Estimates, from a fitted model

For each compound: ML-estimated band gap [eV]; ML-estimated bulk modulus [GPa]; ML-estimated formation enthalpy [eV/at.]; ML-estimated Debye temperature [K]
AgLaGeS4 (space group P21/c) 2.81 47 -1.17 252
diphosphorus trisulfide 3.11 14 -0.25 226
CuAu₀.₉₅Ta₀.₀₅Se₄ (space group No. 11) 0.59 41 -0.14 208
Rb₀.₉₇Tl₀.₀₃Bi₃Se₅ 0.49 31 -0.51 154
potassium tetrabromoaluminate 5.75 10 -1.67 132
Ag₂CdS₂ 1.47 64 -0.36 189
EuSmAgO₃ 2.10 100 -2.75 297
CsPd₀.₀₃Pb₀.₉₇Br₃ 2.04 15 -1.41 119
LaPS (space group No. 62) 1.21 78 -1.83 334
GeRe₀.₀₀₅Se₁.₉₉₅ 2.31 19 -0.34 179
RbYb₃S₈ 1.76 52 -1.57 236
KGe₂AsS₆ 2.66 20 -0.58 220
Cs₁.₉K₀.₁ZrAg₂Te₄ 1.83 18 -0.89 134
La₀.₀₅Bi₁.₉₅O₃ 2.98 61 -1.28 235
Tb₀.₀₁Gd₀.₉₉Ta₃O₉ 4.24 170 -3.28 441
Gd(GaS₂)₃ 2.80 56 -1.29 285